Learned estimates of DFT results for materials that may not exist (not simulated directly).

[ML-r2SCAN+U] MoO3 (space group P21/c) (remark: without LO-TO splitting): highest phonon wavenumber at q = 0 (without LO–TO splitting) = 1041 cm⁻¹
[ML-r2SCAN] Cs3FeSn3O6 (space group #60) (remark: without LO-TO splitting): highest phonon wavenumber at q = 0 (without LO–TO splitting) = 718 cm⁻¹